| Compound | Space group | Functional | Remark | Result |
|---|---|---|---|---|
| amorphous titanium silicon oxynitride (Ti0.69Si0.31O1.063N0.624) | - | ML-r2SCAN meta-GGA | a learned potential made the glass | predicted gap with tail states 1.93 eV |
| orthorhombic Pb3O5 | Cmce | ML-r2SCAN meta-GGA | - | static dielectric constant 22.8 |